A fitted model's guesses (not calculations):

* non-crystalline Si57N28H15 (density 2.402 g/cm³): ML-r²SCAN+rVV10 (remark: a learned potential made the glass) E 131 GPa
* film of K3As(0001) on PbZrO3(100): ML-r²SCAN+rVV10 (remark: this method failed a lab check) work of separation W_sep 0.9 J/m^2